Output of a DFT surrogate for materials that may not exist

ML-r2SCAN+rVV10 run on Sb₂Ge₂S₅ (R3m), neutral germanium vacancy defect (Vac_Ge), Ge-rich finished: E_form = 0.2 eV
ML-r2SCAN run on MgNiO2 (R-3m), (01-12) surface, from the bulk band edges finished: IP = 5.7 eV
ML-r2SCAN run on HfGaSn2 (I4/mmm) finished: bare plasma frequency ωpl = 5.1 eV
ML-r2SCAN run on melt-quenched amorphous Si₂₈.₇Al₈.₁O₅₀.₆N₁₂.₆ (remark: a learned potential made the glass) finished: total dielectric constant (electronic + ionic) = 5.4